Surrogate-model predictions

| compound | symmetry | case | theory | result |
|---|---|---|---|---|
| diamond | - | interstitial Cr atom in charge state +3 | surrogate r2SCAN | migration barrier 2.28 eV |
| ZrO2 | P42/nmc | As in interstitial configuration [-1], tetragonal | ML-predicted HSE06 | diffusion barrier 0.87 eV |
| SnO | - | diffusing Ge interstitials with charge -2, tetragonal | surrogate HSE06 | energy barrier for diffusion (excluding formation) 0.95 eV |
| zinc-blende ZnTe | - | Hf_int^+3 | ML-estimated r2SCAN | migration barrier 1.36 eV |
| Cu2O | Pn-3m | Al migration by the interstitial mechanism, cuprite, charge +3 | ML-estimated r2SCAN | hopping barrier for long-range diffusion 0.71 eV |
| Si | Fd-3m | Na_Si–V_Si complex in charge state -1, diamond-cubic | surrogate HSE06 | activation energy for migration 2.13 eV |
| In2O3 | Ia-3 | Pt_i in the +4 charge state, bixbyite | ML-estimated r2SCAN | migration enthalpy 1.74 eV |
| TiO2 | P42/mnm | interstitial Fe atom, q = +2, rutile | estimated HSE06 | hopping barrier for long-range diffusion 0.94 eV |
| SiC | F-43m | Lu(i) with charge +3, 3C | ML-estimated r2SCAN | migration enthalpy 2.86 eV |
| θ-Al2O3 | - | interstitial W atom in charge state +6 | ML-estimated r2SCAN | hopping barrier for long-range diffusion 2.6 eV |
| ZnSe | F-43m | Ga on interstitial sites with charge -1, zinc-blende | estimated r2SCAN | migration enthalpy 0.92 eV |
| ZnS | - | Cu interstitial with charge +2, zinc-blende | ML-predicted r2SCAN | migration energy 0.49 eV |